Formula  Space group  System  Method  Remark  Result
BaMn3(CO3)4  No. 155  at 300 K  ML-r2SCAN+U  -  lattice thermal conductivity κl in the absence of isotopic disorder 1.78 W/m-K
Cs4Rb3Sc8TlS16  No. 148  -  ML-HSE  -  estimated E_gap 2.52 eV
NiPdO2  No. 160  -  ML-r2SCAN+rVV10  -  Drude plasma energy ħΩ_p 4.24 eV
NaBaBr3  No. 2  -  an ML model of an optimally tuned hybrid with spin-orbit coupling  -  estimated E_gap 7.06 eV
film of cubic LaRu2(110) on hexagonal MoS2(0001), lattice match 2  -  -  ML-r2SCAN+rVV10 with HSE06 band edges  this method failed a lab check  Schottky barrier Φn 0.52 eV
K2ZnTiSe4  Cm  -  ML-r2SCAN+rVV10  -  elastic shear modulus 10.1 GPa
Sn  No. 141  Ge in dilute solid solution  ML-r²SCAN  -  heat of solution ΔH_sol from the pure element 0.47 eV
RbAsSeO6  No. 33  neutral O monovacancy, O-rich  ML-r²SCAN  -  defect formation enthalpy ΔHf 1.20 eV
Ge4Bi2Pd7Ru7  No. 148  -  ML-r²SCAN  -  K0 172 GPa
amorphous Si32Ni28B27Ge13 oxide  -  -  ML-r2SCAN+rVV10  a learned potential made the glass  ΔEf -2.40 eV/atom
LaFe5Cu2O10  No. 19  -  ML-r²SCAN  -  electron effective mass 8.4 m_0
Pa-3 MgTe2(100) on P2/c NiWO4(010)  -  -  ML-r2SCAN+rVV10 with HSE06 band edges  -  valence band discontinuity ΔEv (positive if higher in the film) 2.45 eV
amorphous Sr47Al30Si23 oxide  -  -  ML-r²SCAN  a learned potential made the glass  formation energy E_f -3.19 eV/atom
melt-quenched amorphous Hf0.46Y0.47Ga0.07O1.73  -  -  ML-r2SCAN with HSE06's shift  a learned potential made the glass; this method failed a lab check  estimated Eg (Tauc) 5.40 eV
LiAl(NH2)4  Pm  -  ML-r2SCAN and r2SCAN+rVV10  -  static dielectric constant κ 4.58
Ba2NpHfO6  No. 12  -  ML-r2SCAN+U  -  enthalpy of formation -3.60 eV/atom
Zr(Se2O5)(SeO4)  No. 9  -  ML-r2SCAN, quasi-harmonic to first order  -  r2SCAN-calculated average linear thermal expansivity at room temperature 9.3 ppm/K
Pm6Sb5  No. 12  (20-1) facet  ML-r²SCAN  -  surface energy γ 0.71 J m⁻²
Si0.8125Ge0.1875/GaAs0.6875Sb0.3125, coherently strained to (110)-oriented Si0.5625Ge0.4375  -  -  ML-HSE06 with spin–orbit coupling  this method failed a lab check  conduction band discontinuity ΔEc (positive if higher in the second layer) 0.22 eV
β-AlGaO3/β-Ga2O3, coherently strained to (−201)-oriented β-Al0.25Ga1.75O3  -  -  an ML model of a dielectric-dependent hybrid with spin–orbit coupling  this method failed a lab check  valence band discontinuity ΔEv (positive if higher in the first layer) -0.18 eV
SiP  No. 107  -  ML-r²SCAN  -  resistivity ρ at 300 K 7.7 μΩ·cm
SrP3  No. 12  (401) facet, from the bulk band edges  ML-r2SCAN+rVV10  -  ionization potential 3.90 eV
Ba2HfCo12Si6  No. 136  (110) facet  ML-RPBE  -  C adsorption energy (RPBE) 1.64 eV
melt-quenched amorphous AlSiLaOxNy (Al:Si:La = 59:28:13, O:N = 72:28)  -  -  ML-r²SCAN  a learned potential made the glass  formation energy E_f -2.59 eV/atom